formula, space group, theory, remark, result
AlHgV₆, Pm-3, ML-r²SCAN, -, ΔHf -0.04 eV/atom
a-Zn₀.₈Ti₀.₂O₁.₂/monolayer MoS₂ interface, -, ML-r²SCAN with hybrid band edges, a learned potential made the glass; this method failed a lab check, CBO (Zn₀.₈Ti₀.₂O₁.₂ minus MoS₂) 1.11 eV
BiScCr2O6, R3, ML-HSE, -, predicted Eg 3.61 eV
CrCu₄Pt, F-43m, ML-r²SCAN, -, ΔHf -0.08 eV/atom
(102)-oriented La₂N₈Ti₄Zr surface, I4/mmm, ML-r²SCAN, -, work function φ 2.76 eV
CaGd₂O₆Ti, P2₁/c, ML-r²SCAN, -, hole effective mass mh* 3.9 m0
As₅P₄Te₆, C2, ML-r²SCAN, -, bulk modulus K 15.6 GPa
TaRhAl, Pnma, ML-HSE, -, predicted Eg 0.00 eV